# Output of a DFT surrogate for possibly hypothetical materials

At the ML model of the study of a defect (r²SCAN, against HSE06's band edges) level, tin on the indium site (Sn_In) in InCuS2 (space group I-42d, tetragonal) (remark: further charges may be stable) shows a defect formation enthalpy at mid-gap EF under the growth conditions most favourable to the defect of 0.26 eV.

According to ML-r²SCAN with HSE06 band edges, iodine on the sulfur site (I_S) in Cr2AuHS4 (space group P-6m2, hexagonal) (at the chemical potential limit most favorable to the defect) (remark: further charges may be stable) has a formation energy for EF in the middle of the band gap of 2.31 eV.

According to ML-r2SCAN, the (001) facet of PdNbAs (space group Pnma, orthorhombic) has a work function Φ of 4.39 eV.

At the ML model of a dielectric-dependent hybrid+SOC level, the Pb0.5Ca0.5SnO3–AgNbO3 heterointerface, strained to AgNbO3 (001) (remark: this method failed a lab check) shows a ΔEc (second layer relative to the first layer) of -1.36 eV.

At the ML-r²SCAN+rVV10, without spin-orbit coupling, averaged at 300 K, over all directions level, Ti3Bi2K2O10 (space group Pc, monoclinic) shows an avg. mh* of 5.7 m_0.

According to ML-r²SCAN+U, ZnLaO3 (space group Pm-3m, cubic) has a bare plasma frequency ωpl of 3.55 eV.

At the ML-r2SCAN level, Nd4CaGe2O12 (space group Aea2, orthorhombic) shows a shear modulus G of 57 GPa.

At the ML-r2SCAN level, a neutral carbon vacancy (V_C) in RhYC2 (space group Amm2, orthorhombic) (carbon chemical potential at its upper limit) shows a formation enthalpy of 1.32 eV.

According to ML-HSE06, Sn on In's site in CdIn4As4Se (space group R3m) (remark: further charges may be stable) has a (1+/0) CTL above the VBM of 0.43 eV.

According to ML-RPBE, the (01-12) facet of CuNi (space group R-3m, rhombohedral) has an O adsorption energy (RPBE) of 0.41 eV.

At the ML-r²SCAN+rVV10 with HSE06 band edges level, cubic ZnSe(100)/cubic InP(110) shows a ΔEv (film relative to the substrate) of -0.35 eV.

According to ML-r²SCAN+rVV10, monoclinic As2Se3(010) on rhombohedral Al2O3(0001) (remark: this method failed a lab check) has a work of separation W_sep of 0.48 J/m2.

According to ML-r²SCAN+rVV10, anti-K2NiF4-type Ca4P2O(001) on tetragonal AgAlS2(110) (remark: this method failed a lab check) has a work of separation W_sep of 0.94 J/m2.

According to ML-r²SCAN+rVV10, TaN(110)/1L-ZrS2 has an unrelaxed W_sep of 2.23 J/m2.

According to ML-r2SCAN, Pt3Co on amorphous HfO2 (remark: a learned potential made the glass; this method failed a lab check) has an EWF of 5.00 eV.

At the ML model of the study of adsorption in HSE06+D4 (starting from r²SCAN+rVV10's structures) level, the (001) facet of ordered Mg0.25Zn0.75Te (space group I-42m, tetragonal) shows an oxygen adsorption energy E_ads at the HSE06-D4 level of 1.60 eV.